Surrogate-model predictions

monoclinic ZrO2 (P21/c), Hf on Zr's site next to In on Zr's site | surrogate HSE | binding energy of the complex (neutral pair from neutral constituents, > 0 is attractive): -0.02 eV